compound	method	remark	static dielectric constant
amorphous Sn44Cu40Na11P5 oxide	ML-r2SCAN	a learned potential made the glass	13